Rough figures, taken from calculations and perturbed at random.

For the trap level E_t − E_v (0/−) of Sc on Hf's site in HfZrO4 (Pc, an ordered alloy), approximate DFT-HSE06 yields about 1.05 eV.
What does approximate DFT-r2SCAN give for the trap level E_t − E_v (0/4−) of a pair made of a Sr substitutional on La and a missing Al atom in rhombohedral perovskite LaAlO3 (remark: the host may rearrange around Sr_La–v_Al(0))? 0.99 eV.
We consider a pair made of a Ga substitutional on Hf and a Ti substitutional on Hf in HfZrO4 (Pc, no. 7, alloy with ordered site occupancy) (remark: the host may rearrange around Ga_Hf–Ti_Hf(+1)), for which the approximate PBE0 trap level E_t − E_v (+/0) is 1.14 eV.
Here the trap level E_t − E_v (2−/3−) for a vacancy of C next to interstitial H in C (Fd-3m) (remark: v_C–H_i(-3) may not be converged) is given by approximate DFT-HSE06 as 5.20 eV.
According to approximate DFT-HSE06, the trap level E_t − E_v (2−/4−) for interstitial O next to interstitial O in monoclinic HfO2 (P21/c) (remark: O_i–O_i(-4) may not be converged) equals about 2.49 eV.
With exchange and correlation described by approximate DFT-HSE06, the trap level E_t − E_v (+/0) for a pair made of a missing Ca atom and interstitial F in CaF2 (Fm-3m, no. 225) (remark: the host may rearrange around v_Ca–F_i(+1)) is 1.45 eV.
For B on Si's site next to C on Si's site in α-quartz SiO2 (P3221), the trap level E_t − E_v (0/−) at the approximate DFT-HSE06 level of theory is about 2.92 eV.
Here the trap level E_t − E_v (2+/+) for a pair made of a Ti substitutional on Hf and a Li interstitial in monoclinic HfO2 (P2_1/c, no. 14) is given by approximate DFT-r2SCAN as about -0.6 eV.
In the approximate DFT-HSE06 description of a pair made of a N substitutional on O and a N substitutional on O in alpha-quartz GeO2 (remark: the host may rearrange around N_O–N_O(+2)), the trap level E_t − E_v (2+/+) is about 1.35 eV.
For a pair made of a Hf substitutional on Y and a Hf substitutional on Y in cubic Y2O3, the approximate DFT-r2SCAN trap level E_t − E_v (2+/+) is 3.93 eV.
As for Cd on Ga's site next to Fe on Ga's site in wurtzite GaN (P63mc), the trap level E_t − E_v (0/−) with approximate DFT-r2SCAN comes out at about 0.68 eV.
Within approximate DFT-r2SCAN, the trap level E_t − E_v (+/0) for a pair made of B at a substitutional site and O at a substitutional site in diamond (C) comes to 0.76 eV.
System: a pair made of a missing Ca atom and a H interstitial in fluorite CaF2 (remark: the host may rearrange around v_Ca–H_i(+1)); functional: approximate DFT-HSE06; trap level E_t − E_v (+/0): about 1.27 eV.
